Machine-learning estimates, not calculations

TiSi2(010) (Cmcm) on GeAsSe(001)
functional: estimated r²SCAN+rVV10
remark: this method failed a lab check: work of separation
work of separation: 1.4 J/m²

Ti2AlN(0001) on CaCd2Sb2(0001)
functional: estimated r²SCAN+rVV10
remark: this method failed a lab check: work of separation
work of separation: 2.6 J/m²

film of Os(0001) on olivine-type BeAl2O4(100)
functional: estimated r²SCAN+rVV10
remark: this method failed a lab check: a work of adhesion's change between two substrates
work of separation: 1.6 J/m²

SiS2(010) on Bi2MoO6(110)
functional: estimated r²SCAN+rVV10
work of separation: 0.2 J/m²

PtTe(0001) on Pd(111)
functional: estimated r²SCAN+rVV10
work of separation: 2.2 J/m²

P31c Ge3N4(10-10) on Pm-3m BaZrO3(110)
functional: estimated r²SCAN+rVV10
work of separation: 1.9 J/m²

BaAg5(0001) on Ti(0001)
functional: estimated r²SCAN+rVV10
work of separation: 3.1 J/m²

Zr3Al3C5(0001) on Mg(0001)
functional: estimated r²SCAN+rVV10
work of separation: 1.6 J/m²

CsF(100) on Cu2ZnSiTe4(001)
functional: estimated r²SCAN+rVV10
work of separation: 0.4 J/m²

GaO2H(100) on Li2CeN2(0001)
functional: estimated r²SCAN+rVV10
work of separation: 0.8 J/m²

CoGa(110) on SrGa4(112)
functional: estimated r²SCAN+rVV10
work of separation: 2 J/m²

bcc W(110) on PrOCl(001)
functional: estimated r²SCAN+rVV10
remark: this method failed a lab check: work of separation
work of separation: 0.6 J/m²